Rough figures, taken from calculations and perturbed at random

cubic In2O3, tin-zinc pair (Sn_In–Zn_In) by approximate HSE06 -> complex binding energy (positive if bound) for (Sn_In–Zn_In)^• formed from Sn_In^• + Zn_In^× 0.46 eV
2H-WSe2, molybdenum-vacancy pair (Mo_W–V_W) by approximate HSE06 -> complex binding energy (positive if bound) for neutral defects -0.32 eV
monoclinic HfO2 [No. 14], scandium-tin pair (Sc_Hf–Sn_Hf) by approximate HSE06 -> complex binding energy (positive if bound) for (Sc_Hf–Sn_Hf)′′′ formed from Sc_Hf′ + Sn_Hf′′ -0.14 eV
4H-SiC [P63mc], C on Si's site next to Cl on C's site by approximate HSE06 (remark: C_Si–Cl_C(-1) can rearrange into a lower defect; C_Si–Cl_C can rearrange into a lower defect) -> (−/0) CTL above the VBM 3.15 eV
rhombohedral LaAlO3, fluorine-strontium pair (F_O–Sr_La) by approximate HSE06 -> complex binding energy (positive if bound) for (F_O–Sr_La)^• formed from F_O^• + Sr_La^× 0.52 eV
zircon-type HfSiO4 [No. 141], Co_i migration, +1 charge state, unpaired electrons: 2 by approximate r²SCAN (remark: By the program's test, r2SCAN's top is a crossing of two electronic states, and not a smooth saddle) -> barrier to migration in the [0 0 1] direction 1.04 eV
rutile SnO2 [No. 136], migration of the Ta_Sn–V_Sn pair, -3 charge state by approximate r²SCAN -> barrier to migration in the [0 0 1] direction 4.1 eV
theta-Al2O3 [No. 12], fluorine-hafnium pair (F_O–Hf_Al) by approximate HSE06 -> complex binding energy (positive if bound) for neutral defects 1.66 eV
wurtzite ZnO, chlorine-lithium pair (Cl_O–Li_Zn) by approximate HSE06 (remark: a level of Li_Zn(0) may be missing; Li_Zn probably holds its hole too weakly here) -> complex binding energy (positive if bound) for neutral defects 3.11 eV
C [Fd-3m], Al on C's site next to Mg on C's site by approximate HSE06 -> complex binding energy (positive if bound) for neutral defects 4.04 eV
w-AlN, gallium-oxygen pair (Ga_Al–O_N) by approximate HSE06 -> (−/+) CTL above the VBM 5.16 eV
α-quartz SiO2 [P3221], C on O's site next to interstitial Cu by approximate HSE06 (remark: the host may rearrange around C_O–Cu_i(-3); C_O–Cu_i(-3) may not be converged; the host may rearrange around Cu_i(-1)) -> complex binding energy (positive if bound) for (C_O–Cu_i)′′′ formed from C_O′′ + Cu_i′ 0.47 eV
MgO [No. 225], boron-vacancy pair (B_Mg–V_Mg) by approximate HSE06 -> complex binding energy (positive if bound) for (B_Mg–V_Mg)′ formed from B_Mg^• + V_Mg′′ 2.01 eV
ordered Hf0.5Zr0.5O2 [No. 7], tungsten-oxygen pair (W_Hf–O_i), alloy with ordered site occupancy by approximate HSE06 -> complex binding energy (positive if bound) for (W_Hf–O_i)^× formed from W_Hf^•• + O_i′′ 1.01 eV
α-quartz GeO2, nitrogen-hydrogen pair (N_O–H_i) by approximate HSE06 -> (0/+) CTL above the VBM 1.54 eV
Si-I, aluminum-sulfur pair (Al_Si–S_Si) by approximate HSE06 -> complex binding energy (positive if bound) for neutral defects 2.02 eV